These calculated values have been blurred a little, so none is exact.

This section concerns F-43m GaSb (110) covered by I4/mmm Ba₄As₂O (001), whose VBO (Ba₄As₂O relative to GaSb) in approximate r2SCAN+rVV10 with HSE06 band edges is 0.2 eV.
We report the approximate r2SCAN E(2+/+) - E_VBM for the C(Si)-Oᵢ associate in α-quartz SiO₂ (P3₂21, trigonal) (remark: the host may rearrange around C_Si–O_i(+2)) as about -0.35 eV.
Entry for the junction between Si₀.₂₁₈₇₅Ge₀.₇₈₁₂₅ and Si, (001) orientation, at the in-plane lattice constant of Si₀.₇₅Ge₀.₂₅: approximate HSE06 with spin–orbit coupling VBO (Si₀.₂₁₈₇₅Ge₀.₇₈₁₂₅ relative to Si) = about 0.88 eV.
Approximate r2SCAN lowest energy found relative to the nearest-neighbour configuration for defects 3.85 Å apart in charge state 0 for the La(Al)-La(Al) associate in sapphire (Al₂O₃): 1.6 eV.
